Machine-learning estimates, not calculations

ML-predicted r²SCAN+rVV10 run on CuAl(10-1) deposited on Zr5Te4(110) finished: work of separation = 1.3 J m⁻²
ML-predicted r²SCAN+rVV10 run on Pd4Se(100) deposited on RbHoSe2(10-14) (remark: this method failed a lab check: work of separation) finished: work of separation = 1.31 J m⁻²
ML-predicted r²SCAN+rVV10 run on RhSi(100) deposited on NiSi2(111) finished: work of separation = 2.35 J m⁻²
ML-predicted r²SCAN+rVV10 run on P4/mbm YB4(110) on Ibam Ti6Ge5(010) finished: work of separation = 3.09 J m⁻²
ML-predicted r²SCAN+rVV10 run on PtCoO2(01-12) deposited on rhombohedral GeTe(11-20) (remark: this method failed a lab check: work of separation) finished: work of separation = 1.18 J m⁻²
ML-predicted r²SCAN+rVV10 run on Zn(0001) on MoN-ended MoN(11−20) (δ-MoN structure) (remark: this method has passed no lab check, and failed one on pairs that react) finished: work of separation = 2.08 J m⁻²
ML-predicted r²SCAN+rVV10 run on I-42d ZnSiAs2(101) on I-42d CuGaSe2(101) finished: work of separation = 0.65 J m⁻²
ML-predicted r²SCAN+rVV10 run on I41/amd YSi2(103) on Fddd RuAl2(111) (remark: this method failed a lab check: work of separation) finished: work of separation = 2.29 J m⁻²